Machine-learning estimates, not calculations

At the ML-r2SCAN+rVV10 level, dinickel germanide (001) (Pnma) deposited on sodium antimonide (0001) (P6₃/mmc) (remark: this method failed a lab check: work of separation) shows a work of separation of 1.3 J/m².
According to ML-r2SCAN+rVV10, TaRu (111) (P4/mmm) deposited on InGaAs₂ (001) (P4̄m2) [zincblende (100)] (remark: this method failed a lab check: work of separation) has a work of separation of 2.96 J/m².
According to ML-r2SCAN+rVV10, molybdenum diboride (101̄4) (R3̄m) deposited on niobium diboride (0001) (P6/mmm) has a work of separation of 5.03 J/m².
According to ML-r2SCAN+rVV10, lanthanum monosulfide (100) (Fm3̄m) deposited on magnesium diboride (101̄1) (P6/mmm) has a work of separation of 1.29 J/m².
According to ML-r2SCAN+rVV10, Ta(110) on ZnWO4(010) (wolframite structure) (remark: this method failed a lab check: a work of adhesion's change between two substrates) has a work of separation of 2.17 J/m².
According to ML-r2SCAN+rVV10, thallium hexachloroplatinate (111) (Fm3̄m) deposited on Hf₂N₂S (0001) (P3̄m1) has a work of separation of 0.58 J/m².
According to ML-r2SCAN+rVV10, Fm-3m YB12(100) on C2221 Y3TaO7(010) (remark: this method failed a lab check: work of separation) has a work of separation of 1.51 J/m².
At the ML-r2SCAN+rVV10 level, cobalt (100) (Fm3̄m) deposited on germanium difluoride (100) (P2₁2₁2₁) (remark: this method failed a lab check: work of separation) shows a work of separation of 1.06 J/m².
According to ML-r2SCAN+rVV10, osmium (0001) in contact with dititanium nitride (101) (anti-rutile type) (remark: this method has passed no lab check, and failed one on pairs that react) has a work of separation of 4.03 J/m².
According to ML-r2SCAN+rVV10, Im-3m V(100) on I-42d MgGeP2(100) (remark: this method failed a lab check: work of separation) has a work of separation of 3.56 J/m².
At the ML-r2SCAN+rVV10 level, SrMg₂As₂ (101̄1) (P3̄m1) deposited on silver copper sulfide (100) (Cmcm) shows a work of separation of 0.71 J/m².
According to ML-r2SCAN+rVV10, vanadium aluminum carbide (101̄0) (P6₃/mmc) deposited on sodium bromide (110) (Fm3̄m) (remark: this method failed a lab check: work of separation) has a work of separation of 0.37 J/m².
At the ML-r2SCAN+rVV10 level, dititanium oxide (011̄1) (P3̄m1) deposited on dititanium nitride (111) (P4₂/mnm) shows a work of separation of 4.53 J/m².
According to ML-r2SCAN+rVV10, TiW (100) (Fd3̄m) [bcc (100)] deposited on YbIn (111) (Pm3̄m) has a work of separation of 2.9 J/m².
At the ML-r2SCAN+rVV10 level, Cu₃Au (111) in contact with lanthanum aluminate (101̄0) (rhombohedral perovskite type) (remark: this method failed a lab check: a work of adhesion's change between two substrates) shows a work of separation of 0.88 J/m².
At the ML-r2SCAN+rVV10 level, P4/nmm BiOCl(001) on P-6m2 GaSe(0001) shows a work of separation of 0.19 J/m².
According to ML-r2SCAN+rVV10, Fm-3m Cu(111) on P42/mnm MoO2(101) has a work of separation of 1.7 J/m².
At the ML-r2SCAN+rVV10 level, Ba₂PCl (101̄4) (R3̄m) deposited on Ag₂SiS₃ (001) (P2₁/c) shows a work of separation of 0.97 J/m².
At the ML-r2SCAN+rVV10 level, praseodymium dihydride (110) (Fm3̄m) deposited on CaCd₂As₂ (0001) (P3̄m1) (remark: this method failed a lab check: work of separation) shows a work of separation of 1.15 J/m².
According to ML-r2SCAN+rVV10, platinum manganese (001) (P4/mmm) deposited on silicon (110) (Fd3̄m) (remark: this method failed a lab check: work of separation) has a work of separation of 3.52 J/m².
According to ML-r2SCAN+rVV10, Fm-3m Co2MnAl(100) on Pnma Sb2Se3(100) (remark: this method failed a lab check: work of separation) has a work of separation of 2.06 J/m².
According to ML-r2SCAN+rVV10, yttrium monosilicide (111) (Cmcm) deposited on yttrium oxyfluoride (0001) (R3̄m) (remark: this method failed a lab check: work of separation) has a work of separation of 0.69 J/m².
At the ML-r2SCAN+rVV10 level, titanium trialuminide (101) (I4/mmm) deposited on bismuth (0001) (R3̄m) shows a work of separation of 1.35 J/m².
According to ML-r2SCAN+rVV10, Pm-3m NbO(110) on Cmcm Fe3Al2Si4(010) has a work of separation of 2.56 J/m².